Machine-learning estimates, not calculations

[ML-r2SCAN+rVV10] P42/mnm IrO2(110) on I4/mmm K2UO4(001) (remark: this method failed a lab check: work of separation): ideal work of separation (W_sep) = 0.83 J m⁻²